The numbers that follow are not calculations or measurements: all are machine-learned estimates of what the specified method would give. Some random noise has been added.

System: an interface between HfGe and Si(110) containing the H interstitial (remark: an idealized interface); functional: estimated r2SCAN; segregation energy (energy change on moving the dopant from inside the semiconductor to its most stable interface site): -0.7 eV.
Property: energy of segregation (dopant at the optimal interface site minus dopant in the semiconductor); system: an interstitial H atom located at the Si(111)/YB$_{2}$ boundary (remark: an idealized interface); estimated r2SCAN value: -2.1 eV.
Estimated r2SCAN | the S_Ge substitutional defect placed at the PdSi-on-Ge(111) interface (remark: an idealized interface) | segregation energy (final minus initial energy as the dopant leaves the semiconductor interior for the best interface site) | about -2.1 eV
Turning to a single Pd interstitial at the interface between a-La$_{0.8}$Si$_{0.2}$O$_{1.6}$ and Si(001) (remark: an idealized interface; a learned potential made the glass), the estimated r2SCAN best-site segregation energy (interface minus semiconductor interior) amounts to about 0.0 eV.
The estimated r2SCAN number for the segregation energy (minimum dopant energy over interface sites minus its energy within the semiconductor) of a single Mn interstitial where Pt meets SiGe(110) (remark: an idealized interface) is -1.87 eV.
Question: For the Ni interstitial at the plane of contact between Cu (fcc) and Si(001) (remark: an idealized interface), what is the interface segregation energy (referenced to the dopant inside the semiconductor, negative if the best interface site attracts it) in estimated r2SCAN? Answer: -1.1 eV.
